Estimates, from a fitted model

Each compound, then its ML-estimated thermal conductivity [W/(m K)]
As2MnSn = 8.4
Fe4Sb12Y = 1.64
LiY0.86Lu0.14F4 = 4.71
Ca0.6Sr2.4N0.92O0.06Bi = 1.48
K10O9Si2 = 1.27
I4/mmm Cs2I4O2Os = 0.58
Sn0.03Ge0.97Te = 1.55
Ge0.74Au0.26 = 18.2
BeBr3H = 1.26
Ni4SbSr = 16.2
C2/m SbSe = 1.12
AuP4Si3 = 5.3
Ag5KTe3 = 0.210
Br5CeK2 = 0.72
Eu2Si3Zn4 = 11.0
Ca4GdLu3O10 = 1.64
GaO3Tm = 7.3
CoTb6Te2 = 1.79
Ba0.15Pb0.85F2 = 0.79
Cd2OsS6 = 3.15
BiKO5Te = 1.83
C2/m AgAlO8S2 = 2.12
Ag12S13Sb4 = 0.322
Pt3Sb4Ti3 = 3.95